| formula | space group | system | theory | remark | charge-state transition level (0/−) referenced to the VBM [eV] |
|---|---|---|---|---|---|
| Ca₂MnPtSi₂O₁₀ | No. 13 | Si-on-Ca antisite defect | ML-DD-RSH-CAM | further charges may be stable | 2.9 |
| Rb₂O₂ | No. 194 | P incorporated on the O sublattice | ML-r²SCAN with HSE06 band edges | further charges may be stable | 2.7 |
| TbBi₂O₄Br | No. 123 | As incorporated on the O sublattice | ML-r²SCAN with HSE06 band edges | further charges may be stable; 4f levels left out | 1.9 |
| AlV₃O₉ | No. 15 | La incorporated on the Al sublattice | ML-r²SCAN with HSE06 band edges | further charges may be stable | 3.7 |
| Ca₂MnSb₂ | No. 36 | Li incorporated on the Mn sublattice | ML-HSE | further charges may be stable | 0.0 |
| Ca2P2S6 | P21/c | N on S's site | ML-r²SCAN with HSE06 band edges | further charges may be stable | 1.1 |
| Ca2C5N8 | Pmn21 | N on C's site | ML-r²SCAN with HSE06 band edges | further charges may be stable | 2.7 |
| Mg₆ZrO₈ | No. 225 | Mg-on-Zr antisite defect | ML-HSE | further charges may be stable | 1.0 |
| La₂ScAlO₆ | No. 14 | Mg incorporated on the Sc sublattice | ML-r²SCAN with HSE06 band edges | further charges may be stable | 0.7 |
| BaZn2P2 | P-3m1 | N on P's site | ML-r²SCAN with HSE06 band edges | further charges may be stable | 1.1 |
| LiLu₂CuSe₄ | No. 160 | Li-on-Cu antisite defect | ML-HSE | further charges may be stable | 1.9 |
| MgGeP₂ | No. 33 | missing Mg atom | ML-HSE | further charges may be stable | 0.7 |